A fitted model's guesses for possibly hypothetical materials (not first-principles results):

cubic Ba₂SrLaAl₄Zn₄ (F4̄3m) by ML-DFT-r2SCAN -> plasma frequency 3.14 eV